Machine-learning estimates for real and hypothetical materials.

ML-DFT-r2SCAN gives Ra2LiRuSe6 (Fm-3m) a plasma frequency of 2.22 eV.

ML-DFT-r2SCAN gives a (001)-oriented surface of Na₃Th(VO₄)(V₂O₇) (P1̄, triclinic) (from the bulk band edges) an ionization potential of 7.22 eV.

ML-r2SCAN+U and HSE06 gives RbK(NO₃)₂ (C2/c, monoclinic) an electronic permittivity of 2.15.

ML-r2SCAN with HSE06 band edges predicts that magnesium incorporated on the gallium sublattice (MgGa) in Ga₂Si₂O₇ (P2₁/c, monoclinic) (remark: further charges may be stable) has a transition level above valence band (+1/0) of 0.46 eV.

ML-r2SCAN with HSE06's shift predicts that melt-quenched amorphous germanium-arsenic-selenium (38 at.% Ge, 27 at.% As and 35 at.% Se) (remark: a learned potential made the glass; this method failed a lab check) has an estimated Tauc gap of 0.81 eV.

ML-DFT-r2SCAN predicts that La₁₀Th₈N₃ (P6̄2m, hexagonal) has a shear modulus of 25.3 GPa.

ML-DFT-r2SCAN gives the Ag₄ZnAl₂ (0001) surface (R3̄m, rhombohedral) a surface energy of 0.85 J/m².

ML-r2SCAN and r2SCAN+rVV10 predicts that Be₄CdSe₅ (P3m1, trigonal) has an electronic permittivity of 5.80.

ML-r2SCAN+rVV10 predicts that Cs₆Ti₃PoTe₂Se₄S₂ (Cmcm, orthorhombic) has a mean electron effective mass of 3.0 electron masses.

ML-r2SCAN+rVV10 predicts that TiSi₂(010) (Fddd) on PdCoO₂(011̄5) (R3̄m) (remark: this method failed a lab check) has a work of separation of 3.32 J/m².

ML-r2SCAN with HSE06 band edges gives Mn on Mg's site in Mg2ZnSeS2 (Cmc21) (remark: further charges may be stable) a transition level above valence band (+1/0) of 0.46 eV.

ML-DFT-HSE06 gives CaRhTaO₆ (P4₂nm, tetragonal) an estimated band gap of 1.45 eV.

ML-DFT-r2SCAN predicts that the DyPaO₄ (101) surface (P4/mmm, tetragonal) (remark: 4f levels left out) has an ionization potential of 6.51 eV.

ML-DFT-r2SCAN predicts that As and Sr on each other's sites in Sr₃AsN (Imma, orthorhombic) (charge: 0) has an energy to exchange two nearby atoms of 6.46 eV.

ML-r2SCAN with HSE06 band edges predicts that nitrogen incorporated on the oxygen sublattice (NO) in Bi₂P₄O₁₃ (C2/c, monoclinic) (remark: further charges may be stable) has a transition level above valence band (0/-1) of 1.99 eV.

ML-DFT-r2SCAN predicts that crystalline ScVN2 on amorphous Al2O3 with 4.5 O/nm² between them (remark: a learned potential made the glass; this method failed a lab check) has an effective work function of 5.17 eV.

ML-DFT-HSE06 predicts that Mg₁₂Al₄Zn₇Se₁₀S₁₅ (R3̄m, rhombohedral) has an electronic permittivity of 5.12.

ML-r2SCAN+rVV10 predicts that melt-quenched amorphous bismuth-arsenic-selenium (13 at.% Bi, 15 at.% As and 72 at.% Se) (remark: a learned potential made the glass) has a density of 4.87 g/cm³.

ML-DFT-r2SCAN gives the (010) surface of ZnGeAs2 (Pna21) an ionization potential of 5.11 eV.

ML-DFT-r2SCAN gives BaSc₄Si₅O₁₇ (P2₁/m, monoclinic) a bulk modulus of 127 GPa.

ML-HSE06+SOC gives the SiGe (18.75% Ge)/Si₀.₆₂₅Ge₀.₃₄₃₇₅Sn₀.₀₃₁₂₅ interface on Ge(001) (remark: this method failed a lab check) an electron barrier from the first layer into the second of 0.22 eV.

ML-DFT-r2SCAN gives the CsAgTe (210) surface (P4/nmm, tetragonal) a surface energy of 0.19 J/m².

ML-HSE06 on a learned potential's paths gives calcium interstitial migration in CaSb₂F₁₂ (P1̄, triclinic) (ion charge: 2, path: the easiest) a migration barrier of 1.48 eV.

ML-r2SCAN with hybrid band edges predicts that ML WS₂ covered by a-In₂O₃ (remark: a learned potential made the glass; this method failed a lab check) has an electron barrier of -1.35 eV.

ML-r2SCAN+rVV10 gives amorphous La54Y36Sr10 oxynitride with 42% N (remark: a learned potential made the glass) a density of 5.54 g/cm³.

ML-DFT-r2SCAN predicts that ScInGaRu (Pmmm, orthorhombic) has a shear modulus of 54 GPa.

ML-PBE0 predicts that KHfF₅ (P2₁/c, monoclinic) has a static dielectric constant of 7.7.

ML-DFT-r2SCAN predicts that ZnIn2SnO6 (R3) has a formation energy of -1.77 eV per atom.

ML-DFT-r2SCAN gives SiW on a-Al₂O₃ (remark: a learned potential made the glass) a unrelaxed work of separation of 1.21 J/m².

ML-DFT-r2SCAN predicts that TaNb₂Si₃Mo₁₁ (Cmcm, orthorhombic) has an estimated band gap of 0.00 eV.

ML-DFT-r2SCAN predicts that the TlLa₂GaTa₂O₁₀ (100) surface (C2/c, monoclinic) has a surface energy of 0.30 J/m².

ML-r2SCAN with HSE06's shift gives amorphous Se64Ti27B9 oxide (remark: a learned potential made the glass; this method failed a lab check) an estimated Tauc gap of 3.98 eV.